Machine-learning estimates, not calculations

[ML-r²SCAN+rVV10] titanium trisulfide (001) [P21/m] on top of silica (001) [P41212]: work of separation = 0.37 J/m²
[ML-r²SCAN+rVV10] R-3c Ni3C(10-14) on Im-3m V(100): work of separation = 5.95 J/m²
[ML-r²SCAN+rVV10] LaZn (100) [Pm-3m] on top of titanium disilicide (010) [Cmcm]: work of separation = 2.93 J/m²
[ML-r²SCAN+rVV10] HgCdTe2 (112) [P-4m2] [zincblende (110)] on top of yttrium borate (100) [Cmcm]: work of separation = 0.79 J/m²